A fitted model's guesses for possibly hypothetical materials (not simulated directly).

[ML-r2SCAN] Ba3Li2Ag6Ge3F26 (P1): hole effective mass mh* = 20.9 mₑ
[ML-r²SCAN+rVV10] R-3m RbTbSe2(11-20) on Pm-3m BaSnO3(110), fit 3 (remark: this method failed a lab check): separation work = 1.06 J/m²
[ML-r2SCAN] amorphous Zn47Sn22Ga17Ni14 oxide (remark: a learned potential made the glass): static k value = 13.6
[ML-r2SCAN] Sr3Mo gate electrode on amorphous Al2O3 (remark: a learned potential made the glass): work per unit area to separate the interface without relaxation = 2.56 J/m²